Surrogate-model predictions

Calculations on CoCr₂O₄(100) [Fd3̄m] grown on MgO(100) [Fm3̄m] with ML-estimated r2SCAN+rVV10 yield a work of interfacial separation of 1.32 J/m^2.
Calculations on I-42d AgAlSe2(110) on P42/mnm SnO2(100) with ML-estimated r2SCAN+rVV10 yield a work of interfacial separation of 0.73 J/m^2.
Calculations on Imma Zn2SnO4(001) [spinel (100)] on P63mc GaN(11-20) with ML-estimated r2SCAN+rVV10 yield a work of interfacial separation of 1.51 J/m^2.
With ML-estimated r2SCAN+rVV10, we obtain for Cmcm TiSi2(021) on P4/mmm MnIr(112) a work of interfacial separation of 4.01 J/m^2.
Calculations on TiN(100) [Fm3̄m] grown on TbZn(110) [Pm3̄m] with ML-estimated r2SCAN+rVV10 yield a work of interfacial separation of 2.03 J/m^2.
Calculations on CsPbBr₃(110) [Pm3̄m] grown on AlSb(110) [F4̄3m] with ML-estimated r2SCAN+rVV10 yield a work of interfacial separation of 0.48 J/m^2.
With ML-estimated r2SCAN+rVV10, we obtain for diamond-type C(110) covered by Al(111) (remark: this method failed its lab check) a work of separation (WoS) of 3.53 J/m^2.
Calculations on P6/mmm SrPd5(0001) on F-43m ZnS(110) with ML-estimated r2SCAN+rVV10 (remark: this method failed a lab check: work of separation) yield a work of interfacial separation of 1.5 J/m^2.
With ML-estimated r2SCAN+rVV10, we obtain for Imma BaAg2(112) on Pnma IrSi(101) a work of interfacial separation of 2.1 J/m^2.
With ML-estimated r2SCAN+rVV10, we obtain for Pm-3m YAg(111) on Im-3m Mo(100) a work of interfacial separation of 3.08 J/m^2.
With ML-estimated r2SCAN+rVV10, we obtain for Ti(101̄1) [P6₃/mmc] grown on MoN(101̄0) [P6₃mc] a work of interfacial separation of 5.07 J/m^2.
With ML-estimated r2SCAN+rVV10, we obtain for NiAl(110) [Pm3̄m] grown on Ta₂C(011̄1) [P3̄m1] a work of interfacial separation of 3.33 J/m^2.
With ML-estimated r2SCAN+rVV10, we obtain for LaSe(100) [Fm3̄m] grown on MgTe₂(100) [Pa3̄] (remark: this method failed a lab check: work of separation) a work of interfacial separation of 1.05 J/m^2.
Calculations on Th(111) [Fm3̄m] grown on Pt(110) [Fm3̄m] with ML-estimated r2SCAN+rVV10 yield a work of interfacial separation of 5.6 J/m^2.
With ML-estimated r2SCAN+rVV10, we obtain for Sn(101) [I4₁/amd] grown on VH₂(111) [Fm3̄m] a work of interfacial separation of 1.15 J/m^2.
Calculations on VC(001) covered by Pb(111) with ML-estimated r2SCAN+rVV10 (remark: this method has passed no lab check, and failed one on pairs that react) yield a work of separation (WoS) of 0.94 J/m^2.
With ML-estimated r2SCAN+rVV10, we obtain for Fd-3m LiGa(111) on P42/nmc ZrO2(100) (remark: this method failed a lab check: work of separation) a work of interfacial separation of 1.53 J/m^2.
With ML-estimated r2SCAN+rVV10, we obtain for Fe(100) [Im3̄m] grown on Mo₃Ga(100) [Pm3̄n] a work of interfacial separation of 4.25 J/m^2.
Calculations on ZnAl₂Se₄(001) [I4̄] grown on SrWO₄(001) [I4₁/a] with ML-estimated r2SCAN+rVV10 yield a work of interfacial separation of 0.96 J/m^2.
With ML-estimated r2SCAN+rVV10, we obtain for Pt(100) [Fm3̄m] grown on NiSb(0001) [P6₃/mmc] a work of interfacial separation of 4.07 J/m^2.
With ML-estimated r2SCAN+rVV10, we obtain for HoTl(110) [Pm3̄m] grown on IrO₂(110) [P4₂/mnm] a work of interfacial separation of 4.21 J/m^2.